Approximate values: calculated results with some random noise added.

Here the maximum saddle-point energy of jumps in which the solute moves for diffusion of the Sn_Hf-V_Hf complex in monoclinic hafnium oxide (P2_1/c, q = -4) is given by approximate r2SCAN as about 1.77 eV.
The approximate r2SCAN number for the maximum saddle-point energy of jumps in which the solute moves of Sn migration by the vacancy mechanism in GaSb (F-43m, zinc-blende, on Ga's site, paired with a vacancy of Ga, charge -2) is 1.70 eV.
At the approximate HSE06 level, the maximum saddle-point energy of jumps in which the solute moves for diffusion of the Be_Mg-V_Mg complex in magnesium oxide (q = -2) is about 0.5 eV.
Density functional theory with approximate r2SCAN puts the maximum saddle-point energy of jumps in which the solute moves for diffusion of the Mo_Zr-V_Zr complex in rocksalt zirconium nitride (Fm-3m) (remark: The lowest form has the vacancy as far from the guest as the definition allows, so they may repel, and be kept together only by the definition) at 3.99 eV.
The approximate HSE06 maximum saddle-point energy of jumps in which the solute moves for diffusion of the N_Si-V_Si complex in 3C-silicon carbide (F-43m, q = +1, unpaired electrons: 2) (remark: In r2SCAN a form with the empty site further from the guest, or the host further rearranged, lies up to 0.4 eV below the lowest compact form; In r2SCAN the search met a form with two or more host atoms on other elements' sites, 6.0 eV under the path's top; The r2SCAN search in 128 sites also met a path whose top is at only about 4.5 eV) is about 5.23 eV.
Within the approximate HSE06 approximation, the maximum saddle-point energy of jumps in which the solute moves for diffusion of the Mg_Y-V_Y complex in rhombohedral yttrium oxyfluoride (R-3m, q = -4) (remark: 1 of the search's elastic bands or relaxations gave no result, which could hide a lower path; The guest and the vacancy have formal charges of one sign, so they may repel, and be kept together only by the definition) takes the value 1.89 eV.
Entry for diffusion of the Bi_Ge-V_Ge complex in germanium (q = -2, unpaired electrons: 1) (remark: At the lowest form or the saddle a carrier is only weakly bound, and spreads over much of the supercell; The program warned of excitonic_instability at the lowest form or on the highest hop, so an electronic state may not be the lowest): approximate HSE06 maximum saddle-point energy of jumps in which the solute moves = about 0.18 eV.
Approximate r2SCAN puts the maximum saddle-point energy of jumps in which the solute moves for diffusion of the Co_Pt-V_Pt complex in platinum (remark: In r2SCAN the guest polarises the host, so that the supercell has 24 Bohr magnetons at the lowest form, and 20 at the saddle; The program warned of saddle_point at the lowest form or on the highest hop, so an electronic state may not be the lowest) at about 1.06 eV.
[approximate HSE06] The maximum saddle-point energy of jumps in which the solute moves for diffusion of the C_Ge-V_Ge complex in germanium (q = -2) is 2.50 eV.
The approximate HSE06 data give the maximum saddle-point energy of jumps in which the solute moves for diffusion of the Sn_Si-V_Si complex in 3C-silicon carbide (F-43m, q = -1, unpaired electrons: 1) (remark: The final single points moved r2SCAN's barrier by -0.13 eV, so it depends on the k-points, or on which electronic state a run finds; At the lowest form or the saddle a carrier is only weakly bound, and spreads over much of the supercell) as about 3.9 eV.
